crystal	symmetry	case	theory	result
CFe$_{3}$Mn$_{2}$SnV$_{4}$	Pmmn	-	ML-r2SCAN meta-GGA	atomic volume 13.0 Å3/atom
Ir$_{2}$RhSn$_{3}$Sr$_{3}$	P$\bar{6}$2m	-	ML-r2SCAN meta-GGA	Debye temperature θ$_{D}$ 235 K
La4AsS3	Cmmm	-	ML-r²SCAN+rVV10	interband imaginary permittivity ε″ at 0.5 eV 14.6
Mn2Au3Si	Cmcm	-	ML-r2SCAN meta-GGA	average speed of sound 1.87 km/s
Ac3AgGeTe7	P63	at 300 K	ML-r2SCAN meta-GGA	phonon thermal conductivity κ$_{ph}$ in grains of size 100 nm 0.66 W/m·K
Ba6TiAg4Te5Se5	P-4m2	-	ML-r²SCAN+rVV10 and r²SCAN	maximum e$_{33}$ over all directions 0.12 C/m2
CoY$_{2}$Zn$_{2}$	C2/m	-	ML-r2SCAN meta-GGA	lowest plasma frequency ω$_{p}$ 1.72 eV
LaPdPt2	Cmcm	-	ML-r2SCAN meta-GGA	interband imaginary permittivity ε″ at 1 eV 23.2